# A fitted model's guesses for possibly hypothetical materials (not calculations)

ML-r2SCAN shifted to the HSE06 gap predicts that tetragonal AgTbSe₂ in I4₁md has a threshold energy for direct absorption of 1 per micrometer of 2.7 eV. ML-r2SCAN+rVV10 shifted to the HSE06 gap gives monoclinic NpCaI₆ in C2/m a threshold energy for direct absorption of 1 per micrometer of 2.2 eV. ML-r2SCAN+rVV10 shifted to the HSE06 gap predicts that monoclinic Se₁₈H₁₄F₄I₂N₄ in C2 has a threshold energy for direct absorption of 1 per micrometer of 2.3 eV. ML-r2SCAN shifted to the HSE06 gap gives monoclinic BiSc₂K₃S₆ in C2/m a threshold energy for direct absorption of 1 per micrometer of 3.6 eV. ML-r2SCAN+rVV10 shifted to the HSE06 gap gives orthorhombic Ag₂Rb₄SbP in Amm2 a threshold energy for direct absorption of 1 per micrometer of 2.2 eV. ML-r2SCAN+U+rVV10 shifted to the HSE06 gap gives orthorhombic C₃H₇MnSO₇ in P2₁2₁2₁ a threshold energy for direct absorption of 1 per micrometer of 5.4 eV. ML-r2SCAN+U+rVV10 shifted to the HSE06 gap gives CuSO4 in P21/m a threshold energy for direct absorption of 1 per micrometer of 4.0 eV. ML-r2SCAN shifted to the HSE06 gap predicts that cubic VTlO₃ in Pm3̄m has a threshold energy for direct absorption of 1 per micrometer of 2.0 eV. ML-r2SCAN+U shifted to the HSE06 gap predicts that tetragonal PbSn₃Ni₂O₁₀ in I4mm has a threshold energy for direct absorption of 1 per micrometer of 2.7 eV. ML-r2SCAN+rVV10 shifted to the HSE06 gap predicts that rhombohedral BiNa₂CsBr₆ in R3 has a threshold energy for direct absorption of 1 per micrometer of 4.3 eV. ML-r2SCAN+U shifted to the HSE06 gap gives triclinic SrCoS₂O₈ in P1̄ a threshold energy for direct absorption of 1 per micrometer of 5.5 eV. ML-r2SCAN shifted to the HSE06 gap gives orthorhombic PbLi₂Br₄ in Pbam a threshold energy for direct absorption of 1 per micrometer of 4.3 eV. ML-r2SCAN+rVV10 shifted to the HSE06 gap predicts that orthorhombic BaLaAuTe₂Cd in Cmcm has a threshold energy for direct absorption of 1 per micrometer of 1.7 eV. ML-r2SCAN+U shifted to the HSE06 gap gives NH5SiMo2O7 in P21/m a threshold energy for direct absorption of 1 per micrometer of 2.9 eV. ML-r2SCAN shifted to the HSE06 gap predicts that monoclinic KPdS₂O₈ in C2/m has a threshold energy for direct absorption of 1 per micrometer of 2.4 eV. ML-r2SCAN+U shifted to the HSE06 gap predicts that orthorhombic NiSeFeO₄ in Imma has a threshold energy for direct absorption of 1 per micrometer of 3.2 eV.